According to ML-r2SCAN with hybrid band edges, the a-La0.7Hf0.3O1.65–4H-SiC interface (remark: a learned potential made the glass; this method failed a lab check) has a conduction-band offset ΔEc (barrier for electrons) of 0.38 eV.
According to ML-r2SCAN with HSE06's shift, amorphous Al90Zr10 oxide (remark: a learned potential made the glass; this method failed a lab check) has an estimated Tauc gap of 5.67 eV.
According to ML-r2SCAN, F12GaPt3 (Pmmm, No. 47) has an estimated energy band gap of 0.00 eV.
According to ML-r2SCAN, LaCoSi2 (Cmce, No. 64) has an incompressibility of 113 GPa.
At the ML-r2SCAN level, YZrSbO6 (P-31c, No. 163) shows a high-frequency dielectric constant of 3.94.
At the ML-r2SCAN+rVV10 level, Pm-3n Nb3Sn(111) on Pm-3m Ca3BiN(110) (remark: this method failed a lab check) shows a work of separation (WoS) of 1.98 J m⁻².
According to ML-r2SCAN and r2SCAN+rVV10, Bi2Mg8Te5 (I-4m2, No. 119) has a static εr of 9.8.
At the ML-HSE06 level, the (100) surface of KInSb4 (Fdd2) (from the bulk band edges) shows an E_vac − E_VBM of 4.22 eV.
According to ML-r2SCAN with HSE06 band edges, Nb3Rh on Si(110), with segregated Sn (remark: this method failed a lab check) has an n-type SBH of 0.44 eV.
At the ML-r2SCAN level, CaPtHg3 (I4mm, No. 107) shows an incompressibility of 65 GPa.
According to ML-DD-r2SCANH with spin-orbit coupling, Li2Cu2HfS4 (C2/m) has an estimated energy band gap of 1.13 eV.
According to ML-r2SCAN with HSE06's shift, amorphous Al54Nb24Si13Pb9 oxide (remark: a learned potential made the glass; this method failed a lab check) has an estimated Tauc gap of 4.42 eV.
According to ML-r2SCAN, GaVO4 (I41/amd) has an effective hole mass of 2.62 m_0.
At the ML-r2SCAN+rVV10 level, Na2Mg2(C2O4)3·2H2O (P21/c) shows an E_form of -1.63 eV/atom.
According to ML-r2SCAN+rVV10, Li2TbYSe4 (P2/m, No. 10) has an incompressibility of 47.5 GPa.
At the ML-r2SCAN+rVV10 level, amorphous Sn20Mg7.3Ga5.8Zn5.4O61.5 (remark: a learned potential made the glass) shows an energy of formation ΔEf of -1.95 eV/atom.
According to ML-r2SCAN on a learned potential's paths, diffusion of interstitial cobalt in Na2Tl2FeCo7 (P2/m, No. 10) (path: the easiest) has a migration barrier of 0.54 eV.
According to ML-r2SCAN+rVV10, C13H10ClN3OS (P-1, No. 2) has an estimated energy band gap of 2.70 eV.
According to ML-r2SCAN, SrNb2O6 (Pm-3, No. 200) has a high-frequency dielectric constant of 5.75.
At the ML model of a dielectric-dependent hybrid + SOC level, the β-AlIn0.25Ga0.75O3/β-Ga2O3 interface on a (001) β-In0.25Ga1.75O3 substrate (remark: this method failed a lab check) shows a VBM of β-AlIn0.25Ga0.75O3 relative to β-Ga2O3 of -0.15 eV.
According to ML-r2SCAN+rVV10, amorphous Al34.7B5.8Si4O28.8N26.6 (remark: a learned potential made the glass) has an elastic modulus of 186 GPa.
At the ML-r2SCAN level, the (210) surface of BaPr4Mg24Cu7 (Pm-3n) shows a WF of 3.37 eV.
At the ML-r2SCAN level, amorphous Si29.1Sc5.1O65.8 (remark: a learned potential made the glass) shows an estimated bandgap with tail states of 4.61 eV.
At the ML-HSE06 + SOC level, the In0.375Ga0.625As0.375Sb0.625/In0.1875Al0.8125Sb interface on a (001) In0.125Al0.875Sb substrate (remark: this method failed a lab check) shows a VBM of In0.375Ga0.625As0.375Sb0.625 relative to In0.1875Al0.8125Sb of 0.27 eV.
According to ML-r2SCAN with HSE06 band edges, magnesium-site nickel in ordered Mg0.75Hg0.25S (P-43m, No. 215) (at the allowed chemical potentials that minimize its formation energy) (remark: further charges may be stable) has an E_form (EF at midgap) of 0.60 eV.
At the ML-r2SCAN level, Ni3RhGa4 (Pm) shows a shear modulus of 60 GPa.
At the ML-PBEsol level, Zn3Fe2Pd (Fd-3m, No. 227) shows an incompressibility of 145 GPa.
According to ML-r2SCAN+U, Rh2InF6 (P-1, No. 2) has an E_form of -1.89 eV/atom.
According to ML-r2SCAN, a-HfO2 with a Re3Nb metal gate (remark: a learned potential made the glass) has an unrelaxed Wad of 3.03 J m⁻².
At the ML-r2SCAN+rVV10 with HSE06 band edges level, Cu2ZnGeSe4(001) on top of SnO2(110) shows a VBM of Cu2ZnGeSe4 relative to SnO2 of 3.02 eV.
At the ML-r2SCAN+rVV10 level, amorphous Nb26.8Ti2O71.1 (remark: a learned potential made the glass) shows an energy of formation ΔEf of -2.87 eV/atom.
At the ML-r2SCAN level, Ca2AgGe (Fm-3m, No. 225) (remark: without LO-TO splitting) shows a maximum zone-center phonon frequency (no LO-TO splitting) of 181 1/cm.